ML-r2SCAN meta-GGA gives a-SiO$_{2}$/(Pt,Zr)O$_{x}$/a-HfO$_{2}$ (interlayer with Pt:Zr = 50:50 and 3.6×10¹⁴ cations cm⁻²) (remark: a learned potential made the glass; this method failed a lab check; the HfO2 is largely crystalline) a ΔVt of -0.354 V.